Surrogate-model predictions

o-HfO2 [Pca21], complex of the Mn_Hf substitutional defect and Ta occupying one Hf site at nearest-neighbour separation
functional: ML-predicted HSE06
binding energy for Mn_Hf(-3) + Ta_Hf(0) → Mn_Hf–Ta_Hf(-3): 0.34 eV

monoclinic ZrO2, Sc occupying one Zr site with W on the Zr sublattice as its nearest neighbour
functional: ML-HSE06
binding energy (positive if they attract) (Sc_Zr(-1) + W_Zr(0) → Sc_Zr–W_Zr(-1)): 0.08 eV

3C-SiC, Ge occupying one Si site immediately neighbouring the Bi_Si substitutional defect
functional: estimated HSE06
Fermi-level-dependent binding energy at the valence band's top: -0.09 eV

θ-Al2O3, N at a site normally held by O directly beside the B-on-Al substitution
functional: estimated HSE06
binding energy (positive if they attract) (B_Al(0) + N_O(-1) → B_Al–N_O(-1)): 0.27 eV

diamond cubic Si [Fd-3m], nearest-neighbour configuration of interstitial N and In on the Si sublattice
functional: ML-predicted HSE06
fixed-charge binding energy (q = 0): 1.09 eV